README: all listed values are machine-learned estimates of what the stated method would give and should not be cited as calculations or measurements. Some random noise has been added.

Estimated dopant segregation energy (positive if the dopant prefers the semiconductor interior to every interface site) for Be at a site normally held by Si where PtGe2 meets Si(110) (remark: an idealized interface) (ML-DFT (r2SCAN)): -2.3 eV.
With the ML-hybrid DFT (HSE06) functional, the association energy (neutral defects, energy released on pairing) for a hydrogen–hafnium defect pair (Hᵢ–Hf_Ge) in germanium works out to 1.3 eV.
In this work, the binding energy of the complex for neutral pair from neutral constituents (positive = bound) for H on O's site next to N on O's site in MgO (Fm-3m) at the ML-hybrid DFT (HSE06) level is 1.2 eV.
The ML-hybrid DFT (HSE06) prediction for the binding energy E_b (neutral defects, positive = bound) of the C-C pair (C_O–C_O) in sinoite (disilicon dinitride oxide) is about 3.6 eV.
Note that the ML-DFT (r2SCAN) work of separation (relaxed, with the impurity staying on whichever surface gives the lower energy) for Cr(110) in contact with VN(110) across an interface containing 8.4e14 atoms/cm² of C (remark: not checked against measurements) is 2.8 J m⁻².
The ML-hybrid DFT (HSE06) functional places the binding energy (positive if they attract) (between neutral defects) for Nb on Cd's site next to interstitial Na in zinc-blende CdTe (F-43m) at 0.3 eV.
Going by ML-hybrid DFT (HSE06), the binding energy of the complex (neutral pair from neutral constituents, energy cost of separating the pair) for a carbon interstitial next to a nitrogen interstitial in zincblende GaP should be 2.5 eV.
Q: What is the ML-hybrid DFT (HSE06) stepwise interstitial binding energy for an interstitial C atom bound to a single Sn4V defect in diamond-cubic Ge (remark: all defects neutral)? A: about 4.0 eV.
